Neural-network predictions for possibly hypothetical materials:

[ML-r2SCAN+rVV10 shifted to the HSE06 gap] PbCSbH6Cl3 [Pm, No. 6]: direct absorption at 589 nm = 0.0 per μm
[ML-r2SCAN shifted to the HSE06 gap] NaSbF6 [R-3, No. 148]: direct absorption at 589 nm = 0.0 per μm
[ML-r2SCAN shifted to the HSE06 gap] RbLiScF5 [C2/c]: direct absorption at 589 nm = 0.0 per μm
[ML-r2SCAN shifted to the HSE06 gap + SOC] Na3Bi2InTe6 [C2/m, No. 12]: direct absorption at 589 nm = 35.2 per μm